Estimates for ideal, clean interfaces

Q: What does surrogate r²SCAN+rVV10 give for FePt(001) [P4/mmm] on Ru(10-11) [P6_3/mmc]?
A: The interfacial work of separation is 5.25 J m⁻².

Task: estimate the surrogate r²SCAN+rVV10 result for ZrO2(111) [Fm-3m] on Ge2As2Te5(0001) [P-3m1].
Answer: interfacial work of separation 0.3 J m⁻²

Q: What does surrogate r²SCAN+rVV10 give for LaVO4(010) [P2_1/c] on YOF(0001) [R-3m]?
A: The interfacial work of separation is 0.58 J m⁻².

Q: What does surrogate r²SCAN+rVV10 give for P-6m2 LiPd(0001) on I41/amd Sn(110)?
A: The interfacial work of separation is 2.2 J m⁻².

Task: estimate the surrogate r²SCAN+rVV10 result for Nb2O5(110) with a Ca(111) overlayer (remark: this method failed a lab check: a work of adhesion's change between two substrates).
Answer: interfacial work of separation 2.97 J m⁻²

Task: estimate the surrogate r²SCAN+rVV10 result for YPtSb(100) [F-43m] on LiRhO2(10-14) [R-3m].
Answer: interfacial work of separation 1.85 J m⁻²

Q: What does surrogate r²SCAN+rVV10 give for Ag2GeO3(001) [P2_12_12_1] on MgCO3(10-14) [R-3c]?
A: The interfacial work of separation is 0.98 J m⁻².

Task: estimate the surrogate r²SCAN+rVV10 result for Bi2O3(−101) with a Cu(111) overlayer (remark: this method failed a lab check: a work of adhesion's change between two substrates).
Answer: interfacial work of separation 0.87 J m⁻²

Q: What does surrogate r²SCAN+rVV10 give for ZrH2(101) [I4/mmm] on PdHg(111) [P4/mmm]?
A: The interfacial work of separation is 2.29 J m⁻².

Q: What does surrogate r²SCAN+rVV10 give for KMgF3(100) [Pm-3m] on LiI(100) [Fm-3m]?
A: The interfacial work of separation is 0.4 J m⁻².

Q: What does surrogate r²SCAN+rVV10 give for Zr(0001) [P6_3/mmc] on CdSnAs2(110) [I-42d] (remark: this method failed a lab check: work of separation)?
A: The interfacial work of separation is 2.6 J m⁻².

Q: What does surrogate r²SCAN+rVV10 give for BiFeO3(11-20) [R3c] on CsCl(110) [Pm-3m]?
A: The interfacial work of separation is 0.6 J m⁻².

Task: estimate the surrogate r²SCAN+rVV10 result for MnSb(10-10) [P6_3/mmc] on BaSnO3(100) [Pm-3m] (remark: this method failed a lab check: work of separation).
Answer: interfacial work of separation 1.1 J m⁻²

Task: estimate the surrogate r²SCAN+rVV10 result for Pd(100) [Fm-3m] on ScGe(111) [Cmcm].
Answer: interfacial work of separation 3.86 J m⁻²

Task: estimate the surrogate r²SCAN+rVV10 result for Cmcm YSi(001) on R-3m LiCoO2(0001) (remark: this method failed a lab check: work of separation).
Answer: interfacial work of separation 1.06 J m⁻²

Q: What does surrogate r²SCAN+rVV10 give for RuO2(101) [P4_2/mnm] on CoSn2(110) [I4/mcm]?
A: The interfacial work of separation is 1.9 J m⁻².

Q: What does surrogate r²SCAN+rVV10 give for I4/mmm Na2HgO2(110) on Aea2 Si2CN4(100)?
A: The interfacial work of separation is 1.67 J m⁻².

Task: estimate the surrogate r²SCAN+rVV10 result for CuAu3(111) [Pm-3m] on Ti2O(01-11) [P-3m1].
Answer: interfacial work of separation 2.96 J m⁻²

Task: estimate the surrogate r²SCAN+rVV10 result for TbMg(100) [Pm-3m] on ThRh3(110) [Pm-3m].
Answer: interfacial work of separation 4.03 J m⁻²

Task: estimate the surrogate r²SCAN+rVV10 result for RbNdSe2(0001) [R-3m] on MoSe2(0001) [P6_3/mmc].
Answer: interfacial work of separation 0.29 J m⁻²

Q: What does surrogate r²SCAN+rVV10 give for Ti5Te4(100) [I4/m] on ZrS(001) [P4/nmm]?
A: The interfacial work of separation is 0.38 J m⁻².

Q: What does surrogate r²SCAN+rVV10 give for Pm-3m Sc3InN(110) on P4/nmm AcOBr(001) (remark: this method failed a lab check: work of separation)?
A: The interfacial work of separation is 0.48 J m⁻².

Task: estimate the surrogate r²SCAN+rVV10 result for Pnma CaZrO3(010) on P-43m Cu3TaSe4(100).
Answer: interfacial work of separation 1.03 J m⁻²

Q: What does surrogate r²SCAN+rVV10 give for MnAl(001) [P4/mmm] on LaS(100) [Fm-3m]?
A: The interfacial work of separation is 1.76 J m⁻².

Task: estimate the surrogate r²SCAN+rVV10 result for P63/mmc La(0001) on Fd-3m C(100) (remark: this method failed a lab check: work of separation).
Answer: interfacial work of separation 5.18 J m⁻²

Task: estimate the surrogate r²SCAN+rVV10 result for Cr5B3(001) [I4/mcm] on LaMg(100) [Pm-3m].
Answer: interfacial work of separation 3.45 J m⁻²

Task: estimate the surrogate r²SCAN+rVV10 result for B-ended VB2(0001) with an Al(001) overlayer (remark: this method has passed no lab check, and failed one on pairs that react).
Answer: interfacial work of separation 2.98 J m⁻²

Q: What does surrogate r²SCAN+rVV10 give for P-6m2 WC(10-10) on I4/mmm Ca4As2O(101) (remark: this method failed a lab check: work of separation)?
A: The interfacial work of separation is 1.57 J m⁻².

Q: What does surrogate r²SCAN+rVV10 give for Tb(10-10) [P6_3/mmc] on MgO(100) [Fm-3m] (remark: this method failed a lab check: work of separation)?
A: The interfacial work of separation is 0.91 J m⁻².

Task: estimate the surrogate r²SCAN+rVV10 result for TaB(010) [Cmcm] on CaMg2N2(10-11) [P-3m1] (remark: this method failed a lab check: work of separation).
Answer: interfacial work of separation 1.85 J m⁻²

Q: What does surrogate r²SCAN+rVV10 give for LaSn3(100) [Pm-3m] on LiI(100) [Fm-3m] (remark: this method failed a lab check: work of separation)?
A: The interfacial work of separation is 0.45 J m⁻².

Task: estimate the surrogate r²SCAN+rVV10 result for TiIr3(100) [Pm-3m] on TiGa3(112) [I4/mmm].
Answer: interfacial work of separation 4.59 J m⁻²